| compound | method | remark | result |
|---|---|---|---|
| interface of InSb0.1875As0.8125 with In0.375Al0.625As0.5625P0.4375, coherently strained to (001)-oriented InP | ML-HSE06 + SOC | this method failed a lab check | barrier height for electrons going from InAs0.8125Sb0.1875 to In0.375Al0.625As0.5625P0.4375 0.87 eV |
| In0.4375Al0.5625As/Al0.125Ga0.875As0.375Sb0.625 on InP(110) | ML-HSE06 + SOC | this method failed a lab check | barrier height for electrons going from In0.4375Al0.5625As to Al0.125Ga0.875As0.375Sb0.625 0.12 eV |
| interface of AlSb0.8125As0.1875 with Ga0.8125Al0.1875As, coherently strained to (001)-oriented InP | ML-HSE06 + SOC | this method failed a lab check | barrier height for electrons going from AlAs0.1875Sb0.8125 to Al0.1875Ga0.8125As -0.50 eV |
| interface of GaN with In0.0625Al0.6875Ga0.25N, coherently strained to (0001)-oriented AlN | ML-HSE06 + SOC | this method failed a lab check | barrier height for electrons going from GaN to In0.0625Al0.6875Ga0.25N 0.58 eV |
| interface of Ga0.75In0.25As with MgSe, coherently strained to (001)-oriented GaSb | ML-HSE06 + SOC | this method failed a lab check | barrier height for electrons going from In0.25Ga0.75As to MgSe 1.18 eV |
| interface of GaP with In0.3125Ga0.6875As0.5P0.5, coherently strained to (001)-oriented AlP | ML-HSE06 + SOC | this method failed a lab check | barrier height for electrons going from GaP to In0.3125Ga0.6875As0.5P0.5 -0.11 eV |
| interface of Ga0.6875In0.3125As with Ge0.1875Si0.8125, coherently strained to (110)-oriented In0.5Al0.5P | ML-HSE06 + SOC | this method failed a lab check | barrier height for electrons going from In0.3125Ga0.6875As to Si0.8125Ge0.1875 -0.07 eV |
| interface of Zn0.125Mg0.875S0.3125Se0.6875 with In0.6875Al0.0625Ga0.25As0.6875Sb0.3125, coherently strained to (001)-oriented GaSb | ML-HSE06 + SOC | this method failed a lab check | barrier height for electrons going from Zn0.125Mg0.875S0.3125Se0.6875 to In0.6875Al0.0625Ga0.25As0.6875Sb0.3125 -0.94 eV |